Machine-learning estimates, not calculations

monoclinic HfO2, Zr_Hf substitutional defect and one Nb atom in place of a host Hf atom side by side
functional: ML-estimated HSE06
remark: shallow levels aren't counted
ε(0/-1) referenced to the valence band edge: 4.5 eV